compound, space group, functional, predicted band gap E_g [eV]
AgPt2Ni, "P4/mmm, #123", ML-r²SCAN, 0.00
CaY4Se5, "R-3m, #166", ML-r²SCAN, 0.00